Surrogate-model predictions

According to estimated HSE06 hybrid DFT, Ba on Ga's site next to interstitial O in InGaZnO4 (space group P2/m) (an ordered alloy) (remark: shallow levels aren't counted) has a (-1/0) charge transition level above the VBM of 1.46 eV.